Machine-learning estimates, not calculations

| crystal | symmetry | case | method | remark | result |
|---|---|---|---|---|---|
| monoclinic HfO2 | P21/c | Ni on the Hf site paired with interstitial O | estimated HSE06 | - | binding energy (positive if they attract) (between neutral defects) 1 eV |
| In2O3 | Ia-3 | interstitial Co in charge state 0, bixbyite | surrogate HSE06 | - | migration barrier 0.73 eV |
| CuAu-I ordered InGaAs2 | - | nearest-neighbour pair of interstitial Co and an extra In atom between lattice sites, an ordered alloy | surrogate HSE06 | - | binding energy (positive if they attract) (Fermi level at the conduction band's bottom) 0.15 eV |
| 3C-SiC | - | vacancy-mediated Fe_C (V_C partner) carrying total charge +3 | ML-estimated r2SCAN | - | migration barrier 6.09 eV |
| alpha-quartz SiO2 | - | interstitial C next to interstitial C | surrogate HSE06 | shallow levels aren't counted | ε(-1/-2) referenced to the valence band edge 6.7 eV |
| InP | F-43m | Mn on In moving with a neighbouring V_In, q = -3, zinc-blende | ML-estimated HSE06 | - | kinetic barrier to long-range diffusion 1.87 eV |
| α-Al2O3 | - | Fe_Al-N_O complex | ML-predicted HSE06 | shallow levels aren't counted | +3/+2 level, VBM-referenced 0.92 eV |
| ZnTe | F-43m | Al_Zn substitutional defect and P at a site normally held by Zn on neighbouring sites | ML-HSE06 | - | reaction energy gain for Al_Zn(+1) + P_Zn(-1) → Al_Zn–P_Zn(0) 0.56 eV |